Predictions of a model fitted to DFT for known or invented materials (not calculations):

| formula | symmetry | system | method | result |
|---|---|---|---|---|
| Pd | Fm-3m | dilute Sb solute | ML-r2SCAN | heat of solution from its element -1.73 eV |
| film of Ga2Se3(010) on ScVO4(100) | - | - | ML-r2SCAN+rVV10 with HSE06 band edges | valence offset (film less substrate) 3.22 eV |
| YInO3 | R3m | - | ML-r2SCAN | mean linear thermal expansion at 300 K 5.3 ppm/K |
| VZn3Co4Ni2Ir6 | P4/mmm | - | ML-r2SCAN, quasi-harmonic to first order | mean linear thermal expansion at 300 K by r2SCAN 9.6 10⁻⁶/K |